At the ML-hybrid DFT (HSE06) level, the (1-10) surface plane of Sr16Li8O23 (space group P-1) (from the bulk band edges) shows an E_vac − E_VBM of 4.1 eV.
According to ML-hybrid DFT (HSE06), the (001) surface plane of SbTeS (space group P2_1/c) (from the bulk band edges) has an E_vac − E_VBM of 4.8 eV.
According to ML-hybrid DFT (HSE06), the (130) surface plane of double perovskite strontium nickel tungstate (space group I4/m) (from the bulk band edges) has an E_vac − E_VBM of 6.7 eV.
According to ML-hybrid DFT (HSE06), the (001) surface plane of AgMg2GaTe4 (space group I-42m) (from the bulk band edges) has an E_vac − E_VBM of 6.7 eV.
According to ML-r²SCAN+U, the (010) surface plane of Ti11SiO24 (space group C2) (from the bulk band edges) has an E_vac − E_VBM of 7.7 eV.
At the ML-DFT (r2SCAN) level, the (311) surface of CsMg2NbTeO10 (space group P1) (from the bulk band edges) shows an E_vac − E_VBM of 6.9 eV.
At the ML-hybrid DFT (HSE06) level, the (210) surface of Pb2MoO4 (space group Pbca) (from the bulk band edges) shows an E_vac − E_VBM of 4.6 eV.
According to ML-hybrid DFT (HSE06), the (0001) surface plane of CaY2Ag2O5 (space group P3m1) (from the bulk band edges) has an E_vac − E_VBM of 4.5 eV.
At the ML-r²SCAN+rVV10 level, the (10-1) surface plane of In5P8S5 (space group C2) (from the bulk band edges) shows an E_vac − E_VBM of 5.5 eV.
According to ML-DFT (r2SCAN), the (010) surface plane of ZnGa2SiN4 (space group Pmn2_1) (from the bulk band edges) has an E_vac − E_VBM of 6.1 eV.
At the ML-hybrid DFT (HSE06) level, the (110) surface plane of lithium aluminum disulfide (space group I-42d) (from the bulk band edges) shows an E_vac − E_VBM of 7.4 eV.
According to ML-hybrid DFT (HSE06), the (001) surface plane of YBiO4 (space group I4_1/a) (from the bulk band edges) has an E_vac − E_VBM of 8.3 eV.
At the ML-DFT (r2SCAN) level, the (010) surface of SnTiO4 (space group P-1) (from the bulk band edges) shows an E_vac − E_VBM of 7.6 eV.
At the ML-r²SCAN+rVV10 level, the (11-20) surface plane of Rb3KAu6S5 (space group P31m) (from the bulk band edges) shows an E_vac − E_VBM of 4.7 eV.
At the ML-hybrid DFT (HSE06) level, the (010) surface plane of SrY2RuO6 (space group P2_1/c) (from the bulk band edges) shows an E_vac − E_VBM of 4.7 eV.
According to ML-hybrid DFT (HSE06), the (100) surface plane of potassium uranate (space group Pbam) (from the bulk band edges) has an E_vac − E_VBM of 5.5 eV.
At the ML-DFT (r2SCAN) level, the (100) surface plane of zinc silicon nitride (space group Pna2_1) (from the bulk band edges) shows an E_vac − E_VBM of 6.4 eV.
According to ML-hybrid DFT (HSE06), the (210) surface of SrBeF4 (space group Pnma) (from the bulk band edges) has an E_vac − E_VBM of 10.5 eV.
At the ML-DFT (r2SCAN) level, the (112) surface plane of Cu2ThSe3 (space group Cmcm) (from the bulk band edges) shows an E_vac − E_VBM of 5.0 eV.
According to ML-hybrid DFT (HSE06), the (010) surface plane of Ho3Lu3WN6F6 (space group P2_12_12) (from the bulk band edges) (remark: 4f levels left out) has an E_vac − E_VBM of 5.9 eV.
At the ML-hybrid DFT (HSE06) level, the (010) surface of La2Fe3Sn3S4O22 (space group Cm) (from the bulk band edges) shows an E_vac − E_VBM of 5.8 eV.
According to ML-hybrid DFT (HSE06), the (11-20) surface plane of GaInP2 (space group R3m) (from the bulk band edges) has an E_vac − E_VBM of 5.5 eV.
At the ML-DFT (r2SCAN) level, the (103) surface of Ho2Si2O7 (space group P21/m) (from the bulk band edges) (remark: 4f levels left out) shows an E_vac − E_VBM of 7.6 eV.
According to ML-hybrid DFT (HSE06), the (10-1) surface plane of Cs3La6Tl3Sb2As14Se8 (space group C2/c) (from the bulk band edges) has an E_vac − E_VBM of 4.4 eV.